Surrogate-model predictions for real and hypothetical materials (not calculations).

[ML-r²SCAN] Ag2CuGeO4 (I-4): R(450 nm) = 13.4 %
[ML-r²SCAN] GaAl4P5 (Imm2): F_vib(100 K) = 53.9 meV/atom
[ML-r2SCAN+U] Si2MoO6 (C2/c): separation of the two highest valence bands in the VBM spin channel = 0.021 eV
[ML-r2SCAN with HSE06 band edges] Ca4Nb2O9 (P21/c), titanium incorporated on the niobium sublattice, at the chemical potential limit most favorable to the defect (remark: further charges may be stable): formation energy at the VBM for charge state +2 = -1.37 eV
[ML-r²SCAN] CaMgCo2P2 (P2/c): λ × ρ_0 = 25.8 ×10⁻¹⁶ Ω m²
[ML-r²SCAN] SnScZrPt2 (I-4m2): R(650 nm) = 49.5 %
[ML-r2SCAN with HSE06 band edges] ZrC/6H-SiC(0001) Schottky contact (remark: this method failed a lab check): Schottky barrier height for holes = 1.69 eV
[ML-r2SCAN+rVV10 shifted to the HSE06 gap] Rb7Li3Sn7P18 (Ima2): estimated absorption onset relative to the band gap = 0.190 eV
[ML-r²SCAN] SrMgHf2 (R-3m): R(633 nm) = 56.9 %
[ML-r²SCAN] BiGa2AlO6 (C2/c): density = 6.01 g/cm^3
[ML-r²SCAN] ScAuPd (Cmcm): energy of formation including the spin-orbit interaction = -0.87 eV/atom
[ML-r²SCAN] Sc6Nb3C8 (P-31m): elastic constant C13 = 85 GPa
[ML-r2SCAN+rVV10] a-Al-N (4 at.% N, balance Al, density 2.344 g/cm³) (remark: a learned potential made the glass; the potential biases the coordination): mean coordination number ⟨r⟩ = 5.9
[ML-r2SCAN + SOC] Rb2HfH6 (P-62m): spin splitting of the valence band = 0.05 meV
[ML-r2SCAN+rVV10 and r2SCAN] TiNBr (R-3m): absolute infrared intensity of the most intense band = 4011 km/mol
[ML-r²SCAN] La2CuNi3 (Fmmm): total DOS at the Fermi energy = 0.67 per eV per atom